Machine-learning estimates, not calculations

wurtzite gallium nitride (P6_3mc, hexagonal), vanadium interstitial defect complexed with a substitutional Li impurity at the Ga site
functional: ML-predicted HSE06
association energy for neutral pair from neutral constituents (positive means attraction): 6.5 eV

crystalline InGaZnO4, with Ga and Zn ordered in rows, nearest-neighbor pair of substitutional Zr on the Ga sublattice and Mg on the In site
functional: estimated HSE06
charge-conserving binding energy for Mg_In(-1) + Zr_Ga(+1) → Mg_In–Zr_Ga(0): 0.42 eV

zinc-blende GaAs (F-43m), Cl_As-Ti_Ga pair
functional: surrogate HSE06
energy gain upon Cl_As(+1) + Ti_Ga(0) → Cl_As–Ti_Ga(+1): 0.63 eV

alpha-quartz SiO2 (P3221), nearest-neighbor pair of a Li interstitial and Al replacing a Si atom
functional: ML-predicted HSE06
neutral complex dissociation energy: 7.39 eV

Si-I, Ni at an interstitial site next to vanadium at an interstitial site
functional: ML-estimated HSE06
binding energy (positive if they attract) (Ni_i(0) + vanadium_i(0) → Ni_i–vanadium_i(0)): 0.42 eV

3C-SiC (F-43m), Ge_C-V_C pair
functional: ML-HSE06
defect-pair binding energy for Ge_C(0) + v_C(0) → Ge_C–v_C(0): 1.23 eV

monoclinic ZrO2, Ba_Zr-Ca_Zr complex
functional: estimated HSE06
pair binding energy for a Fermi level at the conduction band's bottom: -0.45 eV

wurtzite ZnO, substitutional La on the Zn sublattice paired with S on the O site
functional: ML-HSE06
binding energy for E_F pinned at the conduction band's bottom: -0.16 eV

bulk hexagonal BN, first-neighbour pair formed by interstitial Fe and C substituting for B
functional: surrogate HSE06
binding energy (positive if they attract) (C_B(0) + Fe_i(0) → C_B–Fe_i(0)): 1.15 eV

diamond (C), In_C-F_i pair
functional: estimated HSE06
charge-conserving binding energy for In_C(+1) + F_i(-1) → In_C–F_i(0): 2.77 eV

molybdenite (MoS2) (P63/mmc), nearest-neighbor pair of interstitial Ni and Mg on the Mo site
functional: ML-predicted HSE06
binding energy (positive if they attract) (Fermi level at mid-gap): 1.35 eV

bixbyite Sc2O3, first-neighbour pair formed by one F atom in place of a host O atom and the Sr-on-Sc substitution
functional: estimated HSE06
binding energy (positive if they attract) (between neutral defects): 5.16 eV